Estimated by a model fitted to DFT

1. HfO2 (Pca21), nitrogen atom occupying an oxygen site beside lutetium substituting for hafnium: estimated HSE06 (remark: shallow levels aren't counted) +1/0 level, VBM-referenced 1.97 eV